Crystal & Space group & Method & Result \\
\hline
InMg$_{3}$Sr & P3m1 & ML-r2SCAN meta-GGA & modulus of rigidity (G) 20.4 GPa \\
CsAuYTe3 & Cmcm & ML-HSE06 hybrid DFT & predicted band gap 0.00 eV \\